Estimated by a model fitted to DFT

tetragonal germanium dioxide, Ga-Mg pair (GaGe–MgGe) by surrogate DFT-HSE06 (remark: shallow levels aren't counted) → charge-state transition level (+/0) referenced to the VBM 0.13 eV
anatase (titanium dioxide), Li-H pair (Li_Ti–H_i) by ML-DFT-HSE06 → association energy (neutral pair from neutral constituents, energy released on pairing) 2.9 eV
C [Fd-3m], interstitial C next to interstitial F by ML-DFT-HSE06 → association energy (C_i× + F_i′ → (C_i-F_i)′, energy released on pairing) 1.61 eV
zinc blende gallium phosphide [F-43m, #216], Lu-S pair (LuGa–SP) by ML-DFT-HSE06 → association energy (neutral pair from neutral constituents, energy released on pairing) 0.22 eV
SiO2 [P3221], Lu migration by the interstitial mechanism, α-quartz, charge +3 by surrogate DFT-r2SCAN → migration barrier 0.66 eV
wurtzite aluminum nitride, As-Sr pair (AsN–SrAl) by ML-predicted DFT-HSE06 → association energy (neutral pair from neutral constituents, energy released on pairing) 1.01 eV
bixbyite yttrium oxide, Hf diffusing interstitially, q=0 by ML-estimated DFT-r2SCAN → migration barrier 1.8 eV
ordered Hf0.5Zr0.5O2 [Pc, #7], W-Na pair (W_Zr–Na_i), atomically ordered alloy by estimated DFT-HSE06 → association energy (W_Zr× + Na_i• → (W_Zr-Na_i)•, energy released on pairing) 0.17 eV
monoclinic hafnium oxide [P21/c, #14], N-Na pair (NO–NaHf) by ML-estimated DFT-HSE06 → association energy (N_O•••• + Na_Hf× → (N_O-Na_Hf)••••, energy released on pairing) 3.35 eV
diamond cubic silicon [Fd-3m, #227], Ge on a lattice site next to vanadium on a lattice site by ML-DFT-HSE06 → association energy (n-type limit, E_F = E_c, energy released on pairing) 0.02 eV
bixbyite scandium oxide, diffusion of Sc-site W via Sc vacancies, q=0 by ML-DFT-HSE06 → migration barrier 3.39 eV
zinc blende Si0.5Ge0.5 [F-43m, #216], In-vacancy pair (InSi–VSi), atomically ordered alloy by estimated DFT-HSE06 → association energy (E_F = E_v + E_g/2, energy released on pairing) 0.16 eV